a BaZr0.75Ti0.25O3/NaNb0.75Sb0.25O3 heterostructure, (001) orientation, at the in-plane lattice constant of PrScO3 was studied in an ML model of a dielectric-dependent hybrid + spin-orbit coupling (remark: this method failed a lab check), where its barrier height for electrons going from BaZr0.75Ti0.25O3 to NaNb0.75Sb0.25O3 equals -0.9 eV.
the iron(110)/monolayer bismuth selenide contact was studied in ML-r2SCAN+rVV10, where its unrelaxed work of adhesion equals 3.6 J/m².
Within ML-r2SCAN+rVV10, silver(100) grown on zinc phosphide (100), coincidence cell 2 (remark: this method failed a lab check) is found to have a work of separation per unit area of 1.4 J/m².
Within ML-r2SCAN+rVV10, Ir4Si5(001) grown on potassium hexachloroplatinate (110) (remark: this method failed a lab check) is found to have a work of separation per unit area of 1.1 J/m².
Within ML-r2SCAN+rVV10, C4H8Br2N4Zn in P21/c (remark: without LO-TO splitting) is found to have an ω_max(Γ) of 3466 cm-1.
Within ML-r2SCAN, MnNi9Sc2 in I4/mmm is found to have an intraband plasma frequency of 3.6 eV.
Within ML-r2SCAN+rVV10, Y2TiSnO6 in R-3 is found to have a hole effective mass mh* of 1.2 m₀.
Within ML-r2SCANh, BiCu7Sc6O14 in R-3 is found to have a formation energy per atom of -2.4 eV/atom.
O on In's site in BaSrInTaO6 in R3 (in the growth that favours it most) was studied in ML-r2SCAN with HSE06 band edges (remark: further charges may be stable), where its ΔHf (EF = E_VBM + Eg/2) equals 2.6 eV.
A neutral Li vacancy (VLi) in RbLiSi2O5 in P21 (Li-rich chemical potentials) was studied in ML-r2SCAN, where its formation energy equals 6.0 eV.
Ti8In2FeSbN4 in P-6m2 was studied in ML-r2SCAN, where its intraband plasma frequency equals 2.5 eV.
A (112) slab of KAuCl4 (potassium tetrachloroaurate(III)) in I4/mcm (from the bulk band edges) was studied in ML-HSE06, where its VBM depth below vacuum equals 8.3 eV.
Within ML-r2SCAN+rVV10 with HSE06 band edges, the zinc antimonate (101)/hexagonal molybdenum ditelluride (0001) heterojunction, coincidence cell 2 is found to have a barrier height for holes going from ZnSb2O6 to MoTe2 of -2.7 eV.
RbW3Cl9 in P-1 was studied in ML-r2SCAN+U, where its electron band mass equals 21 m₀.
titanium trialuminide/aluminum phosphide (110) was studied in ML-r2SCAN, where its interfacial energy equals 1.2 J/m².
K4Li4Mo3Se7 in Fm-3m was studied in ML-HSE06, where its estimated energy band gap equals 1.5 eV.
Within ML-r2SCAN+rVV10 with HSE06 band edges, a film of zirconium nitride (100) on zinc rhodium oxide (110) (remark: this method failed a lab check) is found to have an n-SBH of 1.4 eV.
a lead metastannate/Ba0.5Pb0.5TiO3 heterostructure, (001) orientation, at the in-plane lattice constant of Ba0.5Sr0.5ZrO3 was studied in an ML model of a dielectric-dependent hybrid + spin-orbit coupling (remark: this method failed a lab check), where its barrier height for holes going from PbSnO3 to Ba0.5Pb0.5TiO3 equals -0.2 eV.
C30H22N2S6 in P-1 was studied in ML-r2SCAN+rVV10, where its shear elastic modulus equals 5 GPa.
Within ML-r2SCAN with HSE06 band edges, Ge at the B position (GeB) in CaSi(BO3)2 in R-3 (defect formation energy minimized over growth conditions) (remark: further charges may be stable) is found to have a ΔHf (EF = E_VBM + Eg/2) of 2.1 eV.
Within ML-r2SCAN+rVV10, LiLuTe2 in Fd-3m is found to have a B0 of 40 GPa.
Within ML-DD-RSH-CAM with spin-orbit coupling, CdBeS2 in I-42d is found to have an estimated energy band gap of 4.1 eV.
PaPb3 in Pm-3m was studied in ML-r2SCAN, where its shear elastic modulus equals 23 GPa.
zinc telluride (110) grown on Bi4Te3(01-15) was studied in ML-r2SCAN+rVV10 (remark: this method failed a lab check), where its work of separation per unit area equals 0.4 J/m².
Within ML-r2SCAN with HSE06 band edges, Fe at the Ga position (FeGa) in ordered Al1.5Ga0.5O3 in R-3 (remark: further charges may be stable) is found to have a (0/+1) CTL above the VBM of 1.5 eV.
La3Au7Cd4 in Imm2 was studied in ML-r2SCAN, where its resistivity ρ at 300 K equals 55 micro-ohm cm.
Within ML-r2SCAN, a (011) slab of Eu2PbSi3S9 in P-1 is found to have a VBM depth below vacuum of 4.0 eV.
Within ML-r2SCAN, NaCdBSe3 in Cc is found to have a formation energy per atom of -0.7 eV/atom.
Within ML-r2SCAN, yttrium monosulfide/cadmium selenide (0001) is found to have an interfacial energy of -0.8 J/m².
Within ML-r2SCAN+rVV10, a dilute Ge solute in Sb in R-3m is found to have a solution energy relative to the elemental solute of 0.3 eV.
Within ML-r2SCAN+D3, amorphous Ge14Sb20Se57Te9 (remark: a learned potential made the glass) is found to have a formation energy per atom (ΔEf) of -0.2 eV/atom.
Within ML-r2SCAN, Na4Hf2ScTi9N16 in P-42m is found to have an estimated energy band gap of 0.0 eV.